Task: estimate the ML-r2SCAN+U result for FeClO2 (P2/c).
Answer: hole mass 1.0 m_e

Q: What does ML-HSE06 give for Cs3TlW2S8 (P-42m)?
A: The predicted band gap is 2.8 eV.